formula, theory, remark, EWF [eV]
Ba3W on amorphous SiO2, ML-r2SCAN, a learned potential made the glass; this method failed a lab check, 2.81